amorphous Ag32In30Te38 was studied in ML-r2SCAN+rVV10 (remark: a learned potential made the glass), where its elastic modulus equals 36.5 GPa.

Within ML-r2SCAN+rVV10, a-ZrLuOxNy (Zr:Lu = 55:45, O:N = 50:50) (remark: a learned potential made the glass) is found to have an elastic modulus of 132 GPa.

amorphous Ti74Zr26 oxynitride with 20% N was studied in ML-r2SCAN+rVV10 (remark: a learned potential made the glass), where its elastic modulus equals 146 GPa.

Within ML-r2SCAN+rVV10, a-YSiOxNy (Y:Si = 65:35, O:N = 57:43) (remark: a learned potential made the glass) is found to have an elastic modulus of 119 GPa.